Zr₁₀Ni₃B₃Pt₂Rh₃ in P-4m2
functional: ML-r2SCAN
shear elastic modulus: 59 GPa

Mo₂CrO in P4/mmm
functional: ML-r2SCAN
shear elastic modulus: 106 GPa

Ni₄Be₂Zn in I4mm
functional: ML-PBEsol
shear elastic modulus: 94 GPa

Hf₄GaN₂ in P6₃/mmc
functional: ML-r2SCAN
shear elastic modulus: 112 GPa

Zn₃In₇Ir₃Se₁₂S₃ in P1
functional: ML-r2SCAN
shear elastic modulus: 25 GPa

Sr₁₁V₆O₂₆ in P-1
functional: ML-r2SCAN
shear elastic modulus: 33 GPa

Gd7Zn8CoNi7 in P-62m
functional: ML-r2SCAN
shear elastic modulus: 32 GPa

CsFeO₃ in Pnma
functional: ML-r2SCAN
shear elastic modulus: 10 GPa

LiCo₂Ni₅ in P4/mmm
functional: ML-r2SCAN
shear elastic modulus: 86 GPa

InAlF₄ in Cc
functional: ML-r2SCAN
shear elastic modulus: 25 GPa

LaRu₂GeP in I4mm
functional: ML-r2SCAN
shear elastic modulus: 80 GPa

Zr₄Sc₂FeMo in Pnma
functional: ML-PBEsol
shear elastic modulus: 35 GPa

Rh2NbIn in I4/mmm
functional: ML-r2SCAN
shear elastic modulus: 75 GPa

Fe₆SnSi in P4/mmm
functional: ML-r2SCAN
shear elastic modulus: 57 GPa

Sr₃CaMg₁₂Te₁₆O₄₈ in P2₁
functional: ML-r2SCAN
shear elastic modulus: 37 GPa

Cu₁₆In₇SbO₃₂ in C2
functional: ML-r²SCAN+U
shear elastic modulus: 66 GPa